Estimates, from a fitted model

Columns: ML-estimated highest phonon frequency [cm-1]; ML-estimated Young's modulus [gigapascals]; ML-estimated polycrystalline bulk modulus [GPa]
Mg2As1.9V0.1O7 = 1015 140 103
Hf0.05Zr0.95Au3 = 181 130 157
Bi4MnCr2Sr4O14 = 711 100 80
Li2Si3Y2 = 450 130 72
Sn2Bi6Ba5 = 137 42 33.2
Nd2NGe2 = 436 130 97
LiYbS2 (lithium ytterbium sulfide) = 312 80 61
MnMgSm2O6 = 676 210 164
VLiOF4 = 991 43 22.1
Mn2BeZn10S13 = 457 80 76
Gd2BaO4 = 585 140 106
FeSr2F7 = 576 72 62
LaS2Ir2C = 924 120 137
TiCl5 = 497 12 7.7
Rb2TeF6 = 543 25 19.2
Si2ZnF10 = 832 49 26.3
Se0.91Te0.09 = 243 30 16.2
AgTiSb = 240 100 84
KCrGe2O6 = 901 120 89
NaFeH2TiO5 = 1903 110 87
K2SbTaO6 = 855 220 137
Ga3Er4YO12 = 723 190 162
KMnMo2O8 = 962 41 29.0
Y0.92Dy0.08Al3B4O12 = 1360 230 189
CeAuCl2 = 216 50 48.0
YGa4Al3O12 = 812 260 208
SrFe2F8 = 641 66 47.8
Li2BaF4 = 455 72 56
NbDySr2O6 = 789 190 141
Co3Nd2S2 = 359 120 97
Sc2CoO4 = 672 200 184
Mg0.92Co0.08O = 549 280 164